Machine-learning estimates, not calculations

When a substitutional bromine impurity adjacent to a substitutional nitrogen impurity in elemental silicon is calculated with surrogate hybrid DFT (HSE06), the association energy for Br(Si)⁰ + N(Si)⁰ ⇌ (Br(Si)–N(Si))⁰ (energy released on pairing) is 2.67 eV. When a lithium substitutional on gallium adjacent to a sodium substitutional on gallium in gallium mononitride is calculated with estimated hybrid DFT (HSE06), the association energy for neutral pair from neutral constituents (energy released on pairing) is 1.82 eV. We ran ML-DFT (r2SCAN) on Va(Au)-mediated Cr(Au) diffusion in gold and found that its migration barrier is 0.72 eV. We ran ML-predicted hybrid DFT (HSE06) on Al on Si's site next to interstitial C in zinc-blende SiGe (space group F-43m) (an ordered alloy) (remark: shallow levels aren't counted) and found that its trap depth E_c − E_t (1+/0) is 1.07 eV.